ZrO2 (zirconium(IV) oxide) (No. 14), Rh dopant on a Zr site by ML-r²SCAN (remark: further charges may be stable) => (+1/0) defect level above the top of the valence band 1.2 eV
Mg3Se2S (No. 9), N dopant on a S site by ML-r²SCAN+rVV10 with HSE06 band edges (remark: further charges may be stable) => (+1/0) defect level above the top of the valence band 0.4 eV
BeS (beryllium monosulfide) (No. 216), Cl dopant on a S site by ML-HSE06 (remark: further charges may be stable) => (+1/0) defect level above the top of the valence band 4.0 eV
Lu2Ti4O11 (No. 15), H interstitial by ML-r²SCAN with HSE06 band edges (remark: further charges may be stable) => (+1/0) defect level above the top of the valence band 4.0 eV